According to ML-r2SCAN+rVV10 shifted to the HSE06 gap, NaP5 (Pmc21) has an index of refraction along c at a wavelength of 589 nm of 3.4.

According to ML-r2SCAN shifted to the HSE06 gap, BaO6Si2Sn (Cmcm) has an index of refraction along c at a wavelength of 589 nm of 1.8.

According to ML-r2SCAN+rVV10 shifted to the HSE06 gap, InSe2Y (R-3m) has an index of refraction along c at a wavelength of 589 nm of 3.3.

According to ML-r2SCAN+rVV10 shifted to the HSE06 gap, BaS6Sn2Zn (C2/c) has an index of refraction along c at a wavelength of 589 nm of 2.6.

According to ML-r2SCAN shifted to the HSE06 gap, As6O24SrZr4 (R-3) has an index of refraction along c at a wavelength of 589 nm of 1.7.

According to ML-r2SCAN shifted to the HSE06 gap, O5SrTm2Zn (Pnma) has an index of refraction along c at a wavelength of 589 nm of 2.0.

According to ML-r2SCAN shifted to the HSE06 gap, Ag12O16SbTa3 (P3) has an index of refraction along c at a wavelength of 589 nm of 2.4.

At the ML-r2SCAN+rVV10 shifted to the HSE06 gap level, I6Pb2Sn (P-31m) shows an index of refraction along c at a wavelength of 589 nm of 2.7.

According to ML-r2SCAN+rVV10 shifted to the HSE06 gap, CaClPZn (R-3m) has an index of refraction along c at a wavelength of 589 nm of 2.5.

According to ML-r2SCAN+rVV10 shifted to the HSE06 gap, K2CuBrCl3 (Aea2) has an index of refraction along c at a wavelength of 589 nm of 1.8.

At the ML-r2SCAN shifted to the HSE06 gap + spin-orbit coupling level, Ac2In4MgS10 (R-3m) shows an index of refraction along c at a wavelength of 589 nm of 2.7.

At the ML-r2SCAN shifted to the HSE06 gap level, BaCu2F2SrTe2 (P4mm) shows an index of refraction along c at a wavelength of 589 nm of 2.5.

According to ML-r2SCAN shifted to the HSE06 gap, O2RbYb (P63/mmc) has an index of refraction along c at a wavelength of 589 nm of 1.7.

According to ML-r2SCAN shifted to the HSE06 gap + spin-orbit coupling, In2MgTe4 (I-42m) has an index of refraction along c at a wavelength of 589 nm of 3.3.

At the ML-r2SCAN shifted to the HSE06 gap level, ClLi3O3Te (R3m) shows an index of refraction along c at a wavelength of 589 nm of 1.8.

At the ML-r2SCAN shifted to the HSE06 gap level, B2Ba2ClO6Y (P21/m) shows an index of refraction along c at a wavelength of 589 nm of 1.7.

At the ML-r2SCAN shifted to the HSE06 gap level, F4Fr2Ni (P4/mmm) shows an index of refraction along c at a wavelength of 589 nm of 1.6.

At the ML-r2SCAN+rVV10 shifted to the HSE06 gap level, Cd3Dy16S21SnTe7 (P21) shows an index of refraction along c at a wavelength of 589 nm of 3.0.

According to ML-r2SCAN shifted to the HSE06 gap, AuLaO (R-3m) has an index of refraction along c at a wavelength of 589 nm of 3.7.

According to ML-r2SCAN+U shifted to the HSE06 gap, Ba5Sc5O14 (Ama2) has an index of refraction along c at a wavelength of 589 nm of 2.1.

At the ML-r2SCAN+U shifted to the HSE06 gap level, Ca3Cu2Mn9O24Sn (P-1) shows an index of refraction along c at a wavelength of 589 nm of 2.3.

At the ML-r2SCAN+rVV10 shifted to the HSE06 gap level, CdCl5CsLi2 (Immm) shows an index of refraction along c at a wavelength of 589 nm of 1.7.

At the ML-r2SCAN shifted to the HSE06 gap level, F7RhSn (Imma) shows an index of refraction along c at a wavelength of 589 nm of 1.6.

According to ML-r2SCAN shifted to the HSE06 gap, ZnSrCu2O4 (Amm2) has an index of refraction along c at a wavelength of 589 nm of 2.0.

At the ML-r2SCAN shifted to the HSE06 gap level, CuO8ScW2 (P-1) shows an index of refraction along c at a wavelength of 589 nm of 2.6.

At the ML-r2SCAN+U shifted to the HSE06 gap level, Pb2MnTi3(PO4)6 (R3) shows an index of refraction along c at a wavelength of 589 nm of 1.9.

At the ML-r2SCAN+rVV10 shifted to the HSE06 gap level, K4V2CuAgSe8 (Fddd) shows an index of refraction along c at a wavelength of 589 nm of 2.9.

According to ML-r2SCAN+rVV10 shifted to the HSE06 gap, Ba4PdS9SnTlV (C2/c) has an index of refraction along c at a wavelength of 589 nm of 2.8.

At the ML-r2SCAN+rVV10 shifted to the HSE06 gap level, Cs6K4S10Se5 (P63cm) shows an index of refraction along c at a wavelength of 589 nm of 2.1.

At the ML-r2SCAN+rVV10 shifted to the HSE06 gap level, VHTe2 (R3m) shows an index of refraction along c at a wavelength of 589 nm of 4.4.

According to ML-r2SCAN shifted to the HSE06 gap, KTaPuO6 (Imma) has an index of refraction along c at a wavelength of 589 nm of 2.2.

According to ML-r2SCAN+U shifted to the HSE06 gap, VS2O6 (P4cc) has an index of refraction along c at a wavelength of 589 nm of 1.8.